Ba2GePd6 (space group No. 12) | ML-DFT (r2SCAN) | unscreened Drude ħω_p: 3.11 eV
In2IrSnSr (space group No. 123) | ML-DFT (r2SCAN) | unscreened Drude ħω_p: 3.46 eV